Surrogate-model predictions

Crystal	System	Theory	Rate-limiting migration barrier [eV]
zinc-blende ZnSe	0 state of vacancy-mediated Sn_Zn (V_Zn partner)	ML-r2SCAN	1.64